Estimates for ideal, clean interfaces

P42/mnm TaO2(100) on Cmmm Nb5B6(010) was studied in ML-r²SCAN+rVV10, where its work of separation equals 2.6 J/m².